# Estimates from a network trained on simulations (not first-principles results)

crystal & space group & method & remark & magnetic moment per atom [μB/atom] \\
\hline
Na$_{2}$CaHo$_{2}$Ni$_{2}$F$_{14}$ & P-31m & ML-r²SCAN & 4f moments left out & 0.146 \\